Throughout this document, values are a machine-learned model's estimates of what the named functional would produce, not calculations or measurements. Some random noise has been added.

Surrogate r2SCAN+rVV10 puts the work of adhesion (energy per area to part the interface into relaxed surfaces, leaving the impurity where the energy is lower) for the In (101)-on-HfC (001) interface carrying 1.0e15 atoms/cm² of O (remark: this method has passed no lab check, and failed one on pairs that react) at 2.11 J m-2.
Note that the surrogate r2SCAN+rVV10 interfacial work of separation for an interface holding O at 2/3 monolayer coverage between Ni (111) and AlF3 (11-20) (remark: this method failed a lab check: a work of adhesion's change between two substrates) is about 0.6 J m-2.
The work of separation after relaxation for the Pd (111)-on-Zr-terminated ZrB2 (0001) interface carrying a sheet density of 3.3e14 S atoms per cm² (remark: this method has passed no lab check, and failed one on pairs that react), according to surrogate r2SCAN+rVV10, is 3.21 J m-2.
Method: surrogate r2SCAN meta-GGA; property: relaxed film-substrate work of separation; structure: W (110) on TiN (001) with 2.8 atoms of S per square nanometre trapped beneath the film (remark: not checked against measurements); value: 0.3 J m-2.
As for NiAl (110) bonded to TaB (111) with Cl impurities at 1.1e15 cm⁻² in between (remark: this method has passed no lab check, and failed one on pairs that react), the relaxed work of separation (cost per unit area of detaching the film, with the impurity on the more favourable face) with surrogate r2SCAN+rVV10 comes out at about 1.4 J m-2.
For Rh (111) deposited over Mg impurities at 8.7e14 cm⁻² on LiGaO2 (010) (remark: not checked against measurements), the work of separation (relaxed separated slabs minus the joined interface, per unit area, with the impurity on its preferred side) expected from surrogate r2SCAN meta-GGA is about 2.2 J m-2.
Evaluating the impurity-modified work of separation for Bi (0001) bonded to BiOCl (001) with 3/4 ML of Si in between (remark: not checked against measurements) with surrogate r2SCAN meta-GGA gives 0.3 J m-2.
Property: relaxed work of separation (impurity left on the energetically preferred surface); system: the Ir (111)/PtCoO2 (01-12) stack with F at 7.2 atoms per nm² between the layers (remark: this method has passed no lab check, and failed one on pairs that react); surrogate r2SCAN+rVV10 value: 0.31 J m-2.
For the RuAl (110)-on-NbB (111) interface carrying 12.9 atoms/nm² of Cl (remark: this method has passed no lab check, and failed one on pairs that react), surrogate r2SCAN+rVV10 gives the relaxed film-substrate work of separation as 1.4 J m-2.
In this work, the relaxed work of separation (impurity left on the energetically preferred surface) for the Ag (111)/LaInO3 (010) interface after the addition of a sheet density of 9.8e14 Si atoms per cm² (remark: this method failed a lab check: a work of adhesion's change between two substrates) at the surrogate r2SCAN+rVV10 level is 1.34 J m-2.
Based on surrogate r2SCAN meta-GGA, the interfacial work of separation (both surfaces relaxed, impurity retained by the one that binds it more strongly) for Sb (0001) on C-terminated W2C (110) with 4.2 atoms of Cr per square nanometre between them (remark: not checked against measurements) is estimated at about 1.2 J m-2.
[surrogate r2SCAN meta-GGA] The work of separation after relaxation for Sc (0001) bonded to VB (101) with S at a coverage of 1 ML in between (remark: not checked against measurements) is 1.41 J m-2.
In the case of an overlayer of Ta (110) on NaCl (001) with a sheet density of 1.3e15 S atoms per cm² at the buried interface (remark: not checked against measurements), the impurity-modified work of separation from surrogate r2SCAN meta-GGA is 0.2 J m-2.
In this work, the work of separation after relaxation for Cu (001) bonded to Al-terminated V2AlC (0001) with a sheet density of 6.0e14 Mg atoms per cm² in between (remark: not checked against measurements) at the surrogate r2SCAN meta-GGA level is about 1.6 J m-2.
System: an interface holding S at a coverage of 1/3 ML between Zn (0001) and rutile-type TiO2 (110) (remark: not checked against measurements); functional: surrogate r2SCAN meta-GGA; interfacial work of separation: about 0.9 J m-2.
The film-substrate work of separation (including relaxation, with the impurity remaining on the surface where it is more stable) obtained with surrogate r2SCAN meta-GGA for an interface holding 6.9 Mg atoms per square nanometre between Ga (010) and Nb2O5 (111) (remark: not checked against measurements) is 1.8 J m-2.
The surrogate r2SCAN+rVV10 functional places the relaxed film-substrate work of separation for the Ag (111)/LaScO3 (001) interface with 3.6 atoms/nm² of Al (remark: this method failed a lab check: a work of adhesion's change between two substrates) at 1.33 J m-2.
